Note: every value here is a machine-learned estimate of the named method's result; none was calculated or measured. Some random noise has been added.

Modelling Tl(0001) bonded to β-gallia-type Ga2O3(100) with S at 1.36 monolayer coverage in between (remark: not checked against measurements) with ML-predicted r²SCAN, one finds that the relaxed work of separation (impurity left on the energetically preferred surface) is 0.16 J/m^2.
With the ML-predicted HSE functional, the binding energy (positive if they attract) (between neutral defects) for Mg$_{\mathrm{Ge}}$-Sc$_{\mathrm{Ge}}$ in zincblende Si$_{0.5}$Ge$_{0.5}$ (ordered alloy) works out to about 0.9 eV.
For reference, the ML-predicted r²SCAN bulk-to-interface transfer energy (dopant energy at the best interface site minus that in the semiconductor) for substitutional Bi on the Si site at the plane of contact between Yb and Si(111) (remark: an idealized interface) is -1.05 eV.
Question: For the In(101)/Ti-terminated Ti5Si3(0001) junction incorporating an amount of B equivalent to 0.75 ML (remark: not checked against measurements), what is the film-substrate work of separation (including relaxation, with the impurity remaining on the surface where it is more stable) in ML-predicted r²SCAN? Answer: 1.5 J/m^2.
For one vanadium atom in an interstitial position attached to a vacant site bordered by four Sb in substitutional positions in diamond-cubic Ge (Fd-3m, No. 227), we find the ML-predicted HSE interstitial detachment energy (cost of moving the added interstitial far from the cluster, all species neutral) to be about 1.55 eV.
ML-predicted HSE | Li on Ge's site next to Pt on Si's site in zinc-blende SiGe (F-43m, an ordered alloy) | binding energy (positive if they attract) (between neutral defects) | 2.6 eV
Using ML-predicted r²SCAN, we find that the segregation energy (negative when the best interface site is more stable than a site inside the semiconductor) for Bi on a host lattice site sitting between the Na film and the Ge(110) surface (remark: an idealized interface) is about -1.4 eV.
The ML-predicted HSE number for the pair binding energy (neutral defects, positive means attraction) of a vacancy of Te next to As on Zn's site in ZnTe (F-43m) is about 1.16 eV.
For a defect pair of a Sb atom occupying a Si lattice site and a Ni interstitial defect in zinc-blende SiGe (ordered alloy), ML-predicted HSE gives the association energy (neutral pair from neutral constituents, positive = bound) as 0.48 eV.
